Note: every value here is a machine-learned estimate of the named method's result; none was calculated or measured. Some random noise has been added.

Based on ML-HSE06, the pairwise binding energy for cuprite Cu2O containing Sc at an interstitial site and Cl at a site normally held by O as nearest neighbours (remark: all defects neutral) is estimated at about 0.2 eV.
Using ML-HSE06, we find that the neutral-pair binding energy (positive when the pair is more stable than its separate neutral parts) for interstitial H and Li substituting for Ti in adjacent positions in the TiO2 (I41/amd) lattice is 4.0 eV.
Using ML-HSE06, we find that the pair binding energy for an extra Mo atom between lattice sites in the first coordination shell of the As-on-O substitution in rutile TiO2 (remark: all defects neutral) is 1.53 eV.
Within ML-HSE06, the binding energy (neutral pair relative to its separate neutral parts, positive if bound) for an empty N lattice site next to a single Hf atom replacing B in bulk hexagonal BN comes to 3.12 eV.
For the association energy (energy released on pairing, with all species neutral) for O substituting for S in the first coordination shell of the H_S substitutional defect in monolayer MoS2, the ML-HSE06 value is 0.1 eV.
[ML-HSE06] The complex binding energy (sum of the two neutral formation energies minus that of the neutral pair) for an extra Ru atom on the monolayer with substitutional Br on the S site as its nearest neighbour in monolayer MoS2 is 1.7 eV.
In this work, the pair binding energy (energy of the isolated neutral defects minus that of the neutral pair) for Ba at a site normally held by Sc with one Zn atom in an interstitial position as its nearest neighbour in Sc2O3 (Ia-3) at the ML-HSE06 level is 5.5 eV.
Estimated neutral-pair binding energy (positive when the pair is more stable than its separate neutral parts) for SiC (P63mc) with Be substituting for Si sitting right next to a single Sc interstitial (ML-HSE06): 5.4 eV.
The predicted pair binding energy for a single C atom replacing O and P at a site normally held by O in adjacent positions in the polar orthorhombic HfO2 lattice (remark: all defects neutral), using ML-HSE06, is about 2.41 eV.
The entry for Nb at an interstitial site trapped at the V_O defect in HfO2 (Pca21) records the ML-HSE06 neutral-pair binding energy as about 1.27 eV.
Checked the ML-HSE06 pairwise binding energy for the As_La substitutional defect paired with the V_O defect at nearest-neighbour distance in La2O3 (P-3m1) (remark: all defects neutral) and got 0.8 eV.
According to ML-HSE06, the pair binding energy (neutral charge states, negative if unbound) for S at a site normally held by Te with Mn on the Zn sublattice as its nearest neighbour in zinc-blende ZnTe equals about 0.70 eV.
With ML-HSE06, the binding energy (separated minus paired, all defects neutral) for α-Al2O3 containing an extra Co atom between lattice sites and vanadium substituting for Al as nearest neighbours is about 2.3 eV.
Here the pair binding energy for one Mo atom in an interstitial position adjacent to one Pd atom in an interstitial position in θ-Al2O3 (remark: all defects neutral) is given by ML-HSE06 as 2.0 eV.
